Estimated by a model fitted to DFT

Within ML-predicted HSE06, the Sn-B pair (Sn_Hf–B_Hf) in baddeleyite-type hafnium(IV) oxide is found to have a binding energy E_b (neutral pair from neutral constituents, energy cost of separating the pair) of 0.25 eV.